Estimated by a model fitted to DFT

cubic titanium nitride (100)/tetragonal yttrium pyrogermanate (001) / surrogate r²SCAN+rVV10 (remark: this method failed a lab check: work of separation) / interface separation energy: 1.32 J/m^2
L10 NbIr(100)/trigonal lanthanum oxide (0001) / surrogate r²SCAN+rVV10 (remark: this method failed a lab check: work of separation) / interface separation energy: 1.81 J/m^2
P6/mmm ZrB2(0001) on Fm-3m InTe(111) / surrogate r²SCAN+rVV10 / interface separation energy: 2.7 J/m^2
K(110) on ZrSiO4(101) (zircon structure) / surrogate r²SCAN+rVV10 (remark: this method failed a lab check: a work of adhesion's change between two substrates) / work of interfacial separation per unit area: 0.89 J/m^2